| formula | space group | theory | electronic part of the polarisability (α_el) [Å³ per formula unit] |
|---|---|---|---|
| trigonal GaO₆SnTa | P312, #149 | ML-r2SCAN and r2SCAN+rVV10 | 12.8 |